Calculated results with some random noise added

crystal  space group  system  method  remark  result
HfO2  Pca21  vacancy on the O sublattice in the first coordination shell of the Hf monovacancy  approximate HSE06  the host may rearrange around v_Hf–v_O(0); v_Hf can rearrange into a lower defect  complex binding energy for total charge 0 2.54 eV
β-Ga2O3  -  one Si atom in place of a host Ga atom directly beside substitutional Zn on the Ga site  approximate HSE06  -  neutral-state association energy 3.65 eV
monoclinic ZrO2  -  one La atom in place of a host Zr atom next to the O vacancy  approximate HSE06  -  binding energy for E_F pinned at mid-gap 1.05 eV
zinc-blende GaP  -  sulfur substituting for phosphorus next to sulfur substituting for phosphorus  approximate HSE06  -  energy lowering upon pairing, S_P(+1) + S_P(+1) → S_P–S_P(+2) -0.83 eV
silicon  -  Se at a Si site paired with a H interstitial  approximate HSE06  -  binding energy of the +1 complex 1.97 eV
wurtzite GaN  -  C_Ga-Li_Ga complex  approximate HSE06  -  binding energy (positive if they attract) (Fermi level at mid-gap) 1.61 eV
alpha-quartz SiO2  -  nearest-neighbour pair of C substituting for Si and an interstitial O atom  approximate HSE06  the host may rearrange around C_Si–O_i(+2)  binding energy when E_F lies at the valence band's top 1.84 eV
4H-SiC  -  single C vacancy and F occupying one C site on neighbouring sites  approximate HSE06  -  binding energy (positive if they attract) (Fermi level at mid-gap) 1.18 eV
Hf0.5Zr0.5O2 in hafnia's polar orthorhombic form, with Hf and Zr in alternate (001) planes  -  H at an interstitial site and the Hf monovacancy on neighbouring sites  approximate HSE06  the host may rearrange around v_Hf–H_i(+2); a lower state of v_Hf–H_i(+2) may be missing; v_Hf(0) can rearrange into a lower defect; the host may rearrange around v_Hf(0); v_Hf can rearrange into a lower defect  binding energy (positive if they attract) (v_Hf(0) + H_i(+1) + h⁺ → v_Hf–H_i(+2)) 1.86 eV
rutile GeO2  -  H_i defect and F substituting for O side by side  approximate HSE06  -  binding energy evaluated at mid-gap -0.03 eV
zinc-blende GaAs  -  one Se atom in place of a host As atom directly beside Se occupying one As site  approximate HSE06  -  binding energy for Se_As(+1) + Se_As(+1) → Se_As–Se_As(+2) 0.16 eV
InGaZnO4  P2/m  nearest-neighbor pair of a gallium vacancy and substitutional tungsten on the indium sublattice, an ordered alloy  approximate HSE06  W_In–v_Ga can rearrange into a lower defect; W_In(+3) may not be converged; v_Ga(-1) can rearrange into a lower defect; v_Ga can rearrange into a lower defect  binding energy for W_In(+3) + v_Ga(-1) → W_In–v_Ga(+2) 1.76 eV
rhombohedral LaAlO3  -  extra H atom between lattice sites directly beside substitutional N on the O site  approximate HSE06  -  binding energy (positive if they attract) (Fermi level at mid-gap) 1.55 eV
germanium  -  nearest-neighbour configuration of one Al atom in place of a host Ge atom and Al at a site normally held by Ge  approximate HSE06  -  fixed-charge binding energy (q = -2) -0.91 eV
rutile SnO2  -  nearest-neighbour pair of In at a site normally held by Sn and N substituting for O  approximate HSE06  -  equilibrium binding energy at the conduction band's bottom -0.42 eV
beta-Si3N4  -  Si_N substitutional defect with an extra O atom between lattice sites as its nearest neighbour  approximate HSE06  Si_N–O_i(+1) can rearrange into a lower defect; the host may rearrange around Si_N–O_i(+1); Si_N–O_i can rearrange into a lower defect  pair binding energy (Si_N(+1) + O_i(0) → Si_N–O_i(+1)) 2.79 eV
bixbyite In2O3  Ia-3  Hf_In-V_In complex  approximate HSE06  the host may rearrange around Hf_In–v_In(+1)  energy lowering upon pairing, Hf_In(+1) + v_In(0) → Hf_In–v_In(+1) 0.08 eV
MgO  Fm-3m  B_Mg-N_O complex  approximate HSE06  -  binding energy (positive if they attract) (B_Mg(-1) + N_O(-1) → B_Mg–N_O(-2)) 1.44 eV